# Neural-network predictions for materials that may not exist

We ran ML-r²SCAN on Y2RuAg3Al4 (P6/mmm) and found that its v<sub>t</sub> is 2.82 km/s. When Mo<sub>3</sub>Ru<sub>2</sub>Sc (P222<sub>1</sub>) is calculated with ML-r²SCAN, the resistivity × MFP, worst axis is 21.8 ×10⁻¹⁶ Ω m². When NaMnTcSe3 (P-1) is calculated with ML-r2SCAN shifted to the HSE06 gap, the ideal solar cell efficiency for a 0.5 μm thick absorber with direct absorption only is 27.7 %. We ran ML-r2SCAN+rVV10 with HSE06 band edges on Pm-3m VRh3(100) on I41/a CaWO4(001) (remark: this method failed a lab check) and found that its Schottky barrier to the valence band is 4.44 eV. We ran ML-r2SCAN+rVV10 on Rb2Pt3S4 (R-3) (at 300 K) and found that its heat-capacity-weighted mean anharmonic linewidth relative to frequency (%) is 1.62. We ran ML-r²SCAN on BaF<sub>6</sub>PdSn (P3) and found that its maximum e<sub>31</sub>,f is 0.97 C m⁻². We ran ML-r²SCAN on NSiZr (P2<sub>1</sub>3) and found that its c<sub>v</sub> at 298 K is 0.447 J g⁻¹ K⁻¹. When BiNiSi (P4/nmm) is calculated with ML-r²SCAN, the interband ε<sub>2</sub> at 2 eV is 26.0. When S<sub>9</sub>Ti<sub>2</sub> (C2/c) is calculated with ML-r2SCAN+rVV10, the vibrational Helmholtz free energy at 100 K is 45.3 meV per atom. When AuC<sub>5</sub>Mg<sub>3</sub>NiZr<sub>10</sub> (P-6m2) is calculated with ML-r²SCAN, the elastic tensor component C<sub>12</sub> is 80 GPa. When Al<sub>3</sub>Mn<sub>3</sub>MoPd<sub>4</sub>Pt<sub>3</sub> (R3) is calculated with ML-r²SCAN, the volume-normalized absorption cross section of a small nanosphere in water (700–1350 nm) is 4.85 μm²/μm³. We ran ML-r²SCAN on the (110) surface of Na3AlN2 (Ibam) (from the bulk band edges) and found that its CBM depth below vacuum is 0.27 eV. When Al<sub>2</sub>Cu<sub>3</sub>GaSc<sub>6</sub> (R3) is calculated with ML-r²SCAN, the ρλ along the most favorable axis is 20.8 ×10⁻¹⁶ Ω m². We ran ML-r2SCAN+rVV10 on a V<sub>S</sub> (q = 0) center in AcS<sub>2</sub>Tl (P4/mmm) and found that its total magnetic moment change ΔM upon vacancy formation is -0.001 Bohr magnetons. We ran ML-r2SCAN shifted to the HSE06 gap + spin-orbit coupling on K2PbGeI6 (R3) and found that its linear absorption coefficient (direct transitions, 589 nm) is 9.0 per μm. When Cu<sub>5</sub>MgSc<sub>4</sub> (P4/mmm) is calculated with ML-r²SCAN, the elastic tensor component C<sub>66</sub> is 56.1 GPa. We ran ML-r²SCAN on Ca<sub>3</sub>CdO<sub>6</sub>Pt (R-3c) and found that its vibrational Helmholtz free energy at 50 K is 56.4 meV per atom. We ran ML-r²SCAN on Be<sub>4</sub>PtRh (Pca2<sub>1</sub>) and found that its reflectance at 650 nm is 54.9 %. When DyGa<sub>8</sub>Pd<sub>4</sub> (I4/mmm) is calculated with ML-r²SCAN, the bulk modulus under hydrostatic loading is 120 GPa. When GeTe<sub>2</sub> (Fd-3m) is calculated with ML-r²SCAN, the net magnetic moment μ is 0.000 μB per atom. When Au<sub>3</sub>Ir<sub>8</sub>La<sub>14</sub>Pd<sub>21</sub>Y<sub>2</sub> (Pnma) is calculated with ML-r²SCAN, the average volume per atom is 20.9 Å^3/atom. When Hf<sub>4</sub>Hg<sub>2</sub>Pb<sub>6</sub>Ra<sub>3</sub>Th<sub>3</sub> (Fm-3) is calculated with ML-r²SCAN, the solar absorptance α<sub>s</sub> (opaque) is 47.8 %. When Y8Sn4S3O (C2) is calculated with ML-r²SCAN, the elastic tensor component C<sub>33</sub> is 117 GPa. We ran ML-r²SCAN on usovite (Al<sub>2</sub>Ba<sub>2</sub>CaF<sub>14</sub>Mg) (at 300 K) and found that its median phonon group velocity (heat-carrying modes) is 2.43 km/s.